Estimates, from a fitted model

compound | ML-estimated Debye temperature [kelvin]
O₄ScSr₂ is 448
Mg(TeSn)₆ is 191
Fe₀.₇₁Ir₀.₂₉Si₂ is 585
NaAl₀.₉₇Ga₀.₀₃Si is 375
Mo₀.₈₅Re₀.₁₅ is 432
Gd₃InO is 246
RuTaTiVZr is 285
CaCdGa is 262
CrRu₂ is 455
Na₂La₄Cl₉O₂ is 248
H₂Rh₁₅C₂I₂O₁₆ is 331
LiLaSn₃ is 206
LaCu₀.₇₂₇₅Ag₀.₂₄₂₅Sb₂ is 239
CuAuNbSi (F-43m) is 251
CaTl₂BPt₄ is 197
IrO(VO₄) is 345